Rough figures, taken from calculations and perturbed at random

approximate HSE06 gives a complex of substitutional Sc on the Hf site and the Ti-on-Hf substitution at nearest-neighbour separation in monoclinic HfO2 in P21/c a binding energy, neutral complex from neutral partners of -0.19 eV.
approximate HSE06 predicts that a nearest-neighbor pair of substitutional N on the O sublattice and a Fe_Ga substitution in β-Ga2O3 has an energy lowering upon pairing, Fe_Ga(0) + N_O(0) → Fe_Ga–N_O(0) of -0.02 eV.